According to ML-r2SCAN, monoclinic Mg₃In₂Sn₂ [C2/m, No. 12] has a plasma frequency of 5.84 eV.
According to ML-r2SCAN, orthorhombic La₂PtZn₃ [Pmm2, No. 25] has a plasma frequency of 3.86 eV.
According to ML-r2SCAN, monoclinic La₁₆Zr₄Al₁₃Co₃ [C2/m, No. 12] has a plasma frequency of 1.62 eV.
At the ML-r2SCAN level, tetragonal CaNi₉Ag₂ [I4₁/amd, No. 141] shows a plasma frequency of 3.65 eV.
According to ML-r2SCAN, orthorhombic In₂Ru₈Sb [Amm2, No. 38] has a plasma frequency of 3.03 eV.
According to ML-r2SCAN, tetragonal GaPdAl₂ [P4/mmm, No. 123] has a plasma frequency of 7.89 eV.
According to ML-r²SCAN, from the Fermi surface, monoclinic Ni₅Se₄ [P2₁/c, No. 14] has a mean plasma frequency of 2.90 eV.
At the ML-r2SCAN level, tetragonal Hf₃Pt₁₂Zn [P4/mmm, No. 123] shows a plasma frequency of 3.00 eV.
At the ML-r2SCAN level, ScRhAl2 [P21/c] shows a plasma frequency of 2.57 eV.
At the ML-r2SCAN level, orthorhombic V₁₂GaAs₃ [Pmmm, No. 47] shows a plasma frequency of 2.55 eV.
At the ML-r2SCAN level, orthorhombic Ag₅As [Cmmm, No. 65] shows a plasma frequency of 5.75 eV.
According to ML-r2SCAN, Ba2Mg3In5 [P-4m2] has a plasma frequency of 3.92 eV.
According to ML-r2SCAN, Rh6Pd5Sb [Immm] has a plasma frequency of 3.91 eV.
At the ML-r2SCAN level, orthorhombic Zr₈Re₂₀N₄₁ [Pbcm, No. 57] shows a plasma frequency of 1.21 eV.
At the ML-r2SCAN level, tetragonal VCuGa₆ [P4/mmm, No. 123] shows a plasma frequency of 3.43 eV.
According to ML-r2SCAN, tetragonal FeZnGe [P4/nmm, No. 129] has a plasma frequency of 3.59 eV.
According to ML-r2SCAN, monoclinic Rh₄Pt₃Sc [C2/m, No. 12] has a plasma frequency of 4.46 eV.
According to ML-r2SCAN, tetragonal TbPd₇Te₂ [I4/mmm, No. 139] has a plasma frequency of 3.56 eV.
At the ML-r2SCAN level, PdNiGa6 [C2/m] shows a plasma frequency of 5.70 eV.
At the ML-r2SCAN level, orthorhombic NiRu₃Al₄ [Pmmm, No. 47] shows a plasma frequency of 5.30 eV.
According to ML-r2SCAN, triclinic Ta₂Nb₂TeC₃S [P1, No. 1] has a plasma frequency of 2.92 eV.
At the ML-r2SCAN level, triclinic HfMn₂Si [P1, No. 1] shows a plasma frequency of 1.39 eV.
According to ML-r2SCAN, trigonal Ho₃Sc₃Al₄AsRh₄ [P31m, No. 157] has a plasma frequency of 2.81 eV.
At the ML-r²SCAN+rVV10 level, triclinic Au₃Br₂F₂ [P1̄, No. 2] shows a plasma frequency of 2.04 eV.